| Formula | Functional | Remark | Static dielectric constant ε0 |
|---|---|---|---|
| amorphous Ta0.55Al0.3Sn0.15O2.125 | ML-r2SCAN | a learned potential made the glass | 14.0 |